Surrogate-model predictions

We ran ML-estimated HSE06 on a Cd-on-Mg substitution neighboring interstitial C in rock-salt MgO and found that its binding energy (positive if they attract) (Fermi level at the conduction band's bottom) is 0.43 eV.
When an As-on-N substitution neighboring a Ti-on-Al substitution in wurtzite AlN (P63mc) is calculated with ML-predicted HSE06, the binding energy (positive if they attract) (between neutral defects) is 0.49 eV.
We ran surrogate HSE06 on a Ge-on-Sc substitution neighboring a N-on-O substitution in cubic Sc2O3 and found that its binding energy (positive if they attract) (Ge_Sc(+1) + N_O(+1) → Ge_Sc–N_O(+2)) is 0.73 eV.
We ran surrogate HSE06 on an I-on-O substitution neighboring interstitial K in ordered Hf0.5Zr0.5O2 (Pc) (an ordered alloy) and found that its binding energy (positive if they attract) (I_O(+1) + K_i(+1) → I_O–K_i(+2)) is -0.01 eV.
When an Ag-on-C substitution neighboring a N-on-Si substitution in 4H-SiC (P63mc) is calculated with ML-predicted HSE06, the binding energy (positive if they attract) (Fermi level at mid-gap) is 3.15 eV.
We ran ML-estimated HSE06 on a Hf-on-Ga substitution neighboring interstitial Mn in α-GaN and found that its binding energy (positive if they attract) (Hf_Ga(+1) + Mn_i(+1) → Hf_Ga–Mn_i(+2)) is -0.25 eV.
We ran surrogate HSE06 on interstitial C neighboring interstitial Fe in cubic GaSb and found that its binding energy (positive if they attract) (C_i(0) + Fe_i(0) → C_i–Fe_i(0)) is 0.63 eV.
When an As-on-P substitution neighboring interstitial Ni in zinc-blende InP is calculated with ML-HSE06, the binding energy (positive if they attract) (between neutral defects) is 0.13 eV.
When a Cd-on-Hf substitution neighboring a Mn-on-Hf substitution in o-HfO2 (Pca21) is calculated with estimated HSE06, the binding energy (positive if they attract) (Cd_Hf(-2) + Mn_Hf(+1) → Cd_Hf–Mn_Hf(-1)) is 0.61 eV.
When a Li-on-B substitution neighboring a Si-on-As substitution in cubic BAs (F-43m) is calculated with surrogate HSE06, the binding energy (positive if they attract) (Li_B(-1) + Si_As(-1) → Li_B–Si_As(-2)) is -0.36 eV.
We ran ML-predicted HSE06 on a C-on-O substitution neighboring an Y-on-Be substitution in wurtzite BeO and found that its binding energy (positive if they attract) (C_O(+4) + Y_Be(+1) → C_O–Y_Be(+5)) is -1.15 eV.
When an O vacancy defect neighboring interstitial Fe in sapphire (Al2O3) is calculated with surrogate HSE06, the binding energy (positive if they attract) (between neutral defects) is 1.22 eV.
When a Ca-on-B substitution neighboring an O-on-N substitution in c-BN is calculated with ML-HSE06, the binding energy (positive if they attract) (Ca_B(-1) + O_N(+1) → Ca_B–O_N(0)) is 2.44 eV.
When a Sn-on-Si substitution neighboring a Te-on-N substitution in beta-Si3N4 (P63/m) is calculated with ML-HSE06, the binding energy (positive if they attract) (Sn_Si(-2) + Te_N(0) → Sn_Si–Te_N(-2)) is 1.44 eV.
We ran estimated HSE06 on a P-on-Se substitution neighboring interstitial C in 2H-WSe2 (P63/mmc) and found that its binding energy (positive if they attract) (P_Se(-1) + C_i(0) → P_Se–C_i(-1)) is 0.78 eV.
When a S-on-O substitution neighboring interstitial C in β-Ga2O3 is calculated with ML-estimated HSE06, the binding energy (positive if they attract) (Fermi level at the conduction band's bottom) is 0.08 eV.
When a Be-on-Y substitution neighboring the O self-interstitial in cubic Y2O3 is calculated with ML-estimated HSE06, the binding energy (positive if they attract) (Be_Y(0) + O_i(0) → Be_Y–O_i(0)) is 0.99 eV.
We ran ML-estimated HSE06 on a Br-on-F substitution neighboring a Ca vacancy defect in CaF2 (Fm-3m) and found that its binding energy (positive if they attract) (Br_F(+2) + v_Ca(0) → Br_F–v_Ca(+2)) is 4.45 eV.
When a Ca-on-In substitution neighboring a Si-on-In substitution in bixbyite In2O3 (Ia-3) is calculated with estimated HSE06, the binding energy (positive if they attract) (Ca_In(0) + Si_In(+1) → Ca_In–Si_In(+1)) is 0.76 eV.
When an Ag-on-Zn substitution neighboring a Se-on-O substitution in wurtzite ZnO is calculated with estimated HSE06, the binding energy (positive if they attract) (Ag_Zn(+1) + Se_O(+2) → Ag_Zn–Se_O(+3)) is 1.29 eV.
We ran estimated HSE06 on a Se-on-O substitution neighboring an O vacancy defect in low quartz (SiO2) and found that its binding energy (positive if they attract) (Se_O(0) + v_O(+2) → Se_O–v_O(+2)) is 1.12 eV.
We ran ML-estimated HSE06 on a Ca-on-Ge substitution neighboring a Ga-on-Ge substitution in rutile GeO2 (P42/mnm) and found that its binding energy (positive if they attract) (Ca_Ge(0) + Ga_Ge(-1) → Ca_Ge–Ga_Ge(-1)) is 0.36 eV.
We ran ML-predicted HSE06 on a F-on-As substitution neighboring interstitial Mn in ZB GaAs and found that its binding energy (positive if they attract) (F_As(0) + Mn_i(+1) → F_As–Mn_i(+1)) is 1.14 eV.
When As on O's site next to interstitial Ni in ZrSiO4 (I41/amd) is calculated with estimated HSE06, the binding energy (positive if they attract) (As_O(-1) + Ni_i(0) → As_O–Ni_i(-1)) is 0.77 eV.